# Predictions of a model fitted to DFT for known or invented materials

[ML-r2SCAN+rVV10] zirconium(0001) on top of lanthanum aluminate (11−20) (rhombohedral perovskite type): equilibrium interface separation d_eq = 1.45 angstrom
[ML-r2SCAN+rVV10] molybdenum(110) on top of sodium chloride (110) (rock salt type): equilibrium interface separation d_eq = 2.45 angstrom
[ML-r2SCAN+rVV10] Pt3Sn(111) on W2C(111) (ζ-Fe2N structure): equilibrium interface separation d_eq = 1.72 angstrom
[ML-r2SCAN+rVV10] AgMg(110) on SrHfO3(001) (orthorhombic perovskite structure): equilibrium interface separation d_eq = 1.90 angstrom
[ML-r2SCAN+rVV10] niobium(110) on top of tantalum carbide (110) (rock salt type): equilibrium interface separation d_eq = 1.91 angstrom
[ML-r2SCAN+rVV10] scandium trialuminide (111) on top of lanthanum hexaboride (111) (calcium hexaboride type): equilibrium interface separation d_eq = 1.90 angstrom
[ML-r2SCAN+rVV10] titanium aluminide (101) on top of lead fluoride (111) (fluorite type): equilibrium interface separation d_eq = 1.52 angstrom
[ML-r2SCAN+rVV10] rhodium(001) on top of palladium silicide (10−11) (Fe2P type): equilibrium interface separation d_eq = 1.50 angstrom
[ML-r2SCAN+rVV10] palladium(001) on top of N-ended ditantalum nitride (11−21) (ε-Fe2N type): equilibrium interface separation d_eq = 1.37 angstrom
[ML-r2SCAN+rVV10] lead(001) on top of divanadium carbide (111) (ζ-Fe2N type): equilibrium interface separation d_eq = 1.49 angstrom
[ML-r2SCAN+rVV10] cobalt aluminide (110) on top of tungsten dioxide (111) (tugarinovite type): equilibrium interface separation d_eq = 1.67 angstrom
[ML-r2SCAN+rVV10] copper(111) on top of silicon nitride (0001) (α-silicon nitride structure): equilibrium interface separation d_eq = 1.65 angstrom
[ML-r2SCAN+rVV10] Mo(110) on RuO2(101) (rutile structure): equilibrium interface separation d_eq = 1.32 angstrom
[ML-r2SCAN+rVV10] chromium(110) on top of hafnium disilicide (111) (C49 type): equilibrium interface separation d_eq = 1.74 angstrom
[ML-r2SCAN+rVV10] Pt3Sn(111) on top of aluminum fluoride (10−10) (rhombohedral trifluoride type): equilibrium interface separation d_eq = 2.77 angstrom
[ML-r2SCAN+rVV10] tungsten(110) on top of V-ended vanadium diboride (0001) (aluminium diboride type): equilibrium interface separation d_eq = 2.24 angstrom
[ML-r2SCAN+rVV10] Ag(001) on CaSnO3(001) (orthorhombic perovskite structure): equilibrium interface separation d_eq = 1.89 angstrom
[ML-r2SCAN+rVV10] TiN(001) on Mg-ended KMgF3(001) (cubic perovskite structure): equilibrium interface separation d_eq = 2.27 angstrom
[ML-r2SCAN+rVV10] CuPd(110) on NbC(001) (rock salt structure): equilibrium interface separation d_eq = 2.17 angstrom
[ML-r2SCAN+rVV10] ruthenium(0001) on top of TiAl-ended Ti3AlC(001) (antiperovskite type): equilibrium interface separation d_eq = 2.09 angstrom
[ML-r2SCAN+rVV10] RuAl(110) on Ni2Si(100) (Co2Si structure): equilibrium interface separation d_eq = 1.73 angstrom
[ML-r2SCAN+rVV10] Zn(0001) on Ti2N(111) (anti-rutile structure): equilibrium interface separation d_eq = 2.15 angstrom
[ML-r2SCAN+rVV10] Re(0001) on Ni2Si(100) (Co2Si structure): equilibrium interface separation d_eq = 1.79 angstrom
[ML-r2SCAN+rVV10] tin(100) on top of Al-ended titanium aluminum carbide 312 (0001) (312 MAX type): equilibrium interface separation d_eq = 2.50 angstrom
[ML-r2SCAN+rVV10] magnesium(0001) on top of Ta-ended tantalum nitride (0001) (tungsten carbide structure): equilibrium interface separation d_eq = 2.53 angstrom
[ML-r2SCAN+rVV10] copper(111) on top of titanium disilicide (001) (C49 structure): equilibrium interface separation d_eq = 1.87 angstrom
[ML-r2SCAN+rVV10] Pt(111) on CoSi(110) (FeSi structure): equilibrium interface separation d_eq = 1.51 angstrom
[ML-r2SCAN+rVV10] rhodium(001) on top of C-ended molybdenum monocarbide (0001) (tungsten carbide type): equilibrium interface separation d_eq = 1.36 angstrom
[ML-r2SCAN+rVV10] aluminum(001) on top of C-ended tungsten carbide (0001) (tungsten carbide type): equilibrium interface separation d_eq = 1.26 angstrom
[ML-r2SCAN+rVV10] cobalt(0001) on top of lanthanum hexaboride (111) (calcium hexaboride type): equilibrium interface separation d_eq = 1.63 angstrom
[ML-r2SCAN+rVV10] gallium(010) on top of strontium oxide (110) (rock salt type): equilibrium interface separation d_eq = 2.23 angstrom
[ML-r2SCAN+rVV10] RuAl(110) on Ca-ended CaZrO3(010) (orthorhombic perovskite structure): equilibrium interface separation d_eq = 2.31 angstrom